* Cd3 F4 O2 (P4₂/mnm), at 300 K: ML-r2SCAN+U phonon thermal diffusivity D_ph 0.98 mm²/s
* Cl1 Fe1 Li1 O4 W1 (P2₁/m), at 300 K: ML-r2SCAN+U phonon thermal diffusivity D_ph 0.80 mm²/s
* ThO₂ (thorium dioxide) (Fm-3m), at 300 K: ML-r²SCAN phonon thermal diffusivity D_ph 7.6 mm²/s
* Dy1 Li1 Se2 (R-3m), at 300 K: ML-r2SCAN+rVV10 phonon thermal diffusivity D_ph 1.49 mm²/s